ML-r2SCAN gives Cu2MgSiTe4 (I-42m) a predicted Eg (direct) of 1.06 eV.
ML-r2SCAN+U gives RbMnCl3 (P63/mmc) a predicted Eg (direct) of 4.57 eV.
ML-r2SCAN gives Rb2LiCuTe2 (I-4) a predicted Eg (direct) of 1.84 eV.
ML-HSE06 predicts that BaYScHfO6 (C2) has a predicted Eg (direct) of 5.54 eV.
ML-HSEsol predicts that LiCu3I4 (C2) has a predicted Eg (direct) of 3.39 eV.
ML-HSE06 gives Cs2PuBi2O7 (C2/c) a predicted Eg (direct) of 2.57 eV.
ML-r2SCAN+rVV10 gives C13HCl9Sr2 (P-1) a predicted Eg (direct) of 3.16 eV.
ML-r2SCAN+U+rVV10 predicts that KRbCdBr4 (P21/m) has a predicted Eg (direct) of 3.72 eV.
ML-r2SCAN gives GaIn4Sb5 (I-4) a predicted Eg (direct) of 0.18 eV.
ML-HSE06 gives Sr8As5H (P63cm) a predicted Eg (direct) of 1.74 eV.
ML-HSE06 predicts that LiCaV3Zn2O11 (Cmcm) has a predicted Eg (direct) of 4.61 eV.
ML-r2SCAN+rVV10 gives Be2(BO3)(OH)·H2O (P1) a predicted Eg (direct) of 6.35 eV.